melt-quenched amorphous B-H-C (21 at.% H and 4 at.% C, balance B, 2.103 g/cm3) was studied in ML-r²SCAN+rVV10 (remark: a learned potential made the glass), where its Young's modulus equals 262 GPa.

melt-quenched amorphous Ni0.47Si0.44O0.09 (2.537 g/cm3) was studied in ML-r²SCAN+rVV10 (remark: a learned potential made the glass), where its Young's modulus equals 154 GPa.

Within ML-r²SCAN+rVV10, amorphous Si49Zn24Co19Hf8 oxide (remark: a learned potential made the glass) is found to have a Young's modulus of 76 GPa.

Within ML-r2SCAN meta-GGA, a-Co0.45Fe0.28Nb0.16Ta0.11 (remark: a learned potential made the glass; the modulus is about 15% above a fully relaxed glass's) is found to have a Young's modulus of 154 GPa.

amorphous C81Co19 at 3.084 g/cm³ was studied in ML-r²SCAN+rVV10 (remark: a learned potential made the glass), where its Young's modulus equals 552 GPa.

Within ML-r²SCAN+rVV10, melt-quenched amorphous Zr0.42Nb0.22Ta0.19Ge0.17O2.205 (remark: a learned potential made the glass) is found to have a Young's modulus of 98 GPa.

melt-quenched amorphous boron strontium oxynitride (Sr/(B+Sr) = 0.43, N/(N+O) = 0.47) was studied in ML-r²SCAN+rVV10 (remark: a learned potential made the glass), where its Young's modulus equals 52.8 GPa.

Within ML-r²SCAN+rVV10, melt-quenched amorphous Ga0.23Si0.04Te0.73 (remark: a learned potential made the glass) is found to have a Young's modulus of 22.6 GPa.

amorphous Ge54Mg37S9 oxide was studied in ML-r²SCAN+rVV10 (remark: a learned potential made the glass), where its Young's modulus equals 80 GPa.

melt-quenched amorphous Si0.19Te0.37S0.44 was studied in ML-r²SCAN+rVV10 (remark: a learned potential made the glass), where its Young's modulus equals 14.9 GPa.

Within ML-r²SCAN+rVV10, a-Fe0.59W0.17C0.24 (3.109 g/cm3) (remark: a learned potential made the glass) is found to have a Young's modulus of 362 GPa.

amorphous Zr37Hf36Al27 oxide was studied in ML-r²SCAN+rVV10 (remark: a learned potential made the glass), where its Young's modulus equals 146 GPa.